# A fitted model's guesses for possibly hypothetical materials (not calculations)

Calculations on Fe$_{0.53}$H$_{0.47}$ glass (ρ = 1.536 g/cm³) with ML-r2SCAN+rVV10 (remark: a learned potential made the glass) yield a mean bond length of 2.186 Å.